## Ba2Mg3HgGeTe7 [Cmm2]
ML-DFT-HSE06 results
static dielectric constant: 17.8

## RbO2H2F [P-421m]
ML-DFT-r2SCAN results
static dielectric constant: 5.76

## CuMg<sub>2</sub>InSe<sub>4</sub> [Pmn2<sub>1</sub>, #31]
ML-r2SCAN and r2SCAN+rVV10 results
static dielectric constant: 8.6

## Li<sub>2</sub>ZrSe<sub>3</sub> [Cc, #9]
ML-r2SCAN and r2SCAN+rVV10 results
static dielectric constant: 28.7

## Mo3TeO12 [P1]
ML-r2SCAN+U results
static dielectric constant: 38.3

## TmCoO3 [P42nm]
ML-r2SCAN+U and HSE06 results
static dielectric constant: 15.3

## SrGaScZrO6 [P1]
ML-DFT-r2SCAN results
static dielectric constant: 19.8

## ordered ZnIn<sub>0.5</sub>Ga<sub>0.5</sub>AsS [Pm, #6]
ML-DFT-r2SCAN results
static dielectric constant: 11.6

## Mn<sub>2</sub>GaO<sub>4</sub> [P4<sub>1</sub>22, #91]
ML-PBEsol+U results
static dielectric constant: 12.8

## InTiSbO6 [P312]
ML-r2SCAN+U, with HSE06's ε∞ results
static dielectric constant: 19.2

## GaSbMoO<sub>7</sub> [R32, #155]
ML-PBE0 results
static dielectric constant: 9.0

## KNaCoSiTe<sub>2</sub>O<sub>2</sub> [P1, #1]
ML-r2SCAN+U and HSE06 results
static dielectric constant: 8.0

## barium zinc oxide [C2/m, #12]
ML-PBEsol+U results
static dielectric constant: 15.6

## K<sub>3</sub>Na<sub>3</sub>Co<sub>2</sub>NiO<sub>9</sub> [C2/c, #15]
ML-r2SCAN+U, with HSE06's ε∞ results
static dielectric constant: 9.1

## SnCe<sub>2</sub>O<sub>6</sub> [C2/m, #12]
ML-DFT-HSE06 results
static dielectric constant: 25.0

## NaZn<sub>2</sub>(YO<sub>3</sub>)Br<sub>2</sub> [R32, #155]
ML-DFT-r2SCAN results
static dielectric constant: 7.9

## Ra7Th(BO3)6 [R-3]
ML-r2SCAN+U and HSE06 results
static dielectric constant: 12.9

## Y6IrO12 [R-3]
ML-PBEsol+U results
static dielectric constant: 20.6

## DyRhO<sub>3</sub> [P6<sub>3</sub>cm, #185]
ML-DFT-r2SCAN results
static dielectric constant: 13.2

## BaAl4As2O12 [I4/m]
ML-DFT-r2SCAN results
static dielectric constant: 10.9

## BaBeGeSe4 [Ama2]
ML-r2SCAN and r2SCAN+rVV10 results
static dielectric constant: 8.9

## Ac<sub>3</sub>ZrO<sub>5</sub>(OH)<sub>3</sub> [P2<sub>1</sub>/m, #11]
ML-r2SCAN+U and HSE06 results
static dielectric constant: 17.4

## olivine Mn<sub>2</sub>GeS<sub>4</sub>
ML-r2SCAN and HSE06 results
static dielectric constant: 11.4

## Zn<sub>3</sub>Mn<sub>9</sub>O<sub>16</sub> [P-4m2, #115]
ML-r2SCAN+U and HSE06 results
static dielectric constant: 11.0

## CrTa<sub>3</sub>O<sub>9</sub> [P6<sub>3</sub>, #173]
ML-r2SCANh results
static dielectric constant: 23.4

## AlSiAsO<sub>6</sub> [P4<sub>2</sub>nm, #102]
ML-r2SCAN and r2SCAN+rVV10 results
static dielectric constant: 10.3

## RbFe(HAsO<sub>3</sub>)<sub>2</sub> [P2, #3]
ML-r2SCAN+U and HSE06 results
static dielectric constant: 7.5

## Li<sub>8</sub>Sb<sub>2</sub>O<sub>9</sub> [P-1, #2]
ML-DFT-r2SCAN results
static dielectric constant: 11.7

## Ag<sub>3</sub>SeF [R3, #146]
ML-DFT-r2SCAN results
static dielectric constant: 14.7

## C<sub>16</sub>H<sub>15</sub>NO<sub>3</sub> [P-1, #2]
ML-r2SCAN+rVV10 results
static dielectric constant: 4.05

## SrMgZn<sub>2</sub>O<sub>4</sub> [Pc, #7]
ML-DFT-HSE06 results
static dielectric constant: 9.3

## ordered Ba<sub>0.75</sub>Ca<sub>0.25</sub>O [Cmmm, #65]
ML-DFT-r2SCAN results
static dielectric constant: 53.2